crystal, symmetry, theory, mh* [m0]
Rb3ICl2, C2/m, ML-r²SCAN+rVV10, 4.5
K₃Ag₃HgCl₈, "R3̄m, No. 166", ML-r²SCAN+rVV10, 5.5